Al2Zr3N6 (P63/mcm) was studied in ML-r2SCAN+rVV10, where its formation energy equals -1.57 eV/atom.